Estimates from a network trained on simulations for possibly hypothetical materials (not first-principles results)

We ran ML-DD-RSH-CAM on Al on Zn's site in RbZnAuSe2 (Cmme) (remark: further charges may be stable) and found that its trap level E$_t$ − E$_v$ (0/+) is 2.55 eV.

We ran ML-DD-RSH-CAM on interstitial Li in Li2Se (Fm-3m) (remark: further charges may be stable) and found that its trap level E$_t$ − E$_v$ (0/+) is 4.53 eV.

We ran ML-DFT-HSE06 on Cl vacancy in HfSnCl6 (P-31c) (remark: further charges may be stable) and found that its trap level E$_t$ − E$_v$ (0/+) is 2.68 eV.

We ran ML-DFT-HSE06 on a hydrogen interstitial in monoclinic Sr$_2$In$_2$O$_5$ (C2/m) (remark: further charges may be stable) and found that its trap level E$_t$ − E$_v$ (0/+) is 3.02 eV.

We ran ML-DD-RSH-CAM on a fluorine vacancy in tetragonal MgNaTeF (P4/nmm) (remark: further charges may be stable) and found that its trap level E$_t$ − E$_v$ (0/+) is 2.46 eV.

We ran ML-DD-RSH-CAM on a hydrogen interstitial in triclinic Bi$_8$Sb$_7$PO$_{32}$ (P$\bar{1}$) (remark: further charges may be stable) and found that its trap level E$_t$ − E$_v$ (0/+) is 4.14 eV.

When an iodine atom occupying a sulfur lattice site in tetragonal Ag$_2$BeGeS$_4$ (I$\bar{4}$) is calculated with ML-DFT-HSE06 (remark: further charges may be stable), the trap level E$_t$ − E$_v$ (0/+) is 1.83 eV.

We ran ML-DFT-HSE06 on a magnesium atom occupying a bismuth lattice site in orthorhombic Ca$_2$BiVO$_6$ (Cmc2$_1$) (remark: further charges may be stable) and found that its trap level E$_t$ − E$_v$ (0/+) is 0.54 eV.

When a thallium atom occupying a barium lattice site in orthorhombic BaYCuSe$_3$ (Cmcm) is calculated with ML-DD-RSH-CAM (remark: further charges may be stable), the trap level E$_t$ − E$_v$ (0/+) is 0.33 eV.

When Cr on Be's site in BeSiAs2 (I-42d) is calculated with ML-DFT-HSE06 (remark: further charges may be stable), the trap level E$_t$ − E$_v$ (0/+) is 0.32 eV.

We ran ML-DFT-HSE06 on a fluorine atom occupying an oxygen lattice site in orthorhombic Li$_3$CuO$_2$ (Ibam) (remark: further charges may be stable) and found that its trap level E$_t$ − E$_v$ (0/+) is 2.06 eV.

When a chlorine atom occupying an oxygen lattice site in orthorhombic magnesium metavanadate (MgV$_2$O$_6$) (Pbcn) is calculated with ML-DFT-HSE06 (remark: further charges may be stable), the trap level E$_t$ − E$_v$ (0/+) is 2.31 eV.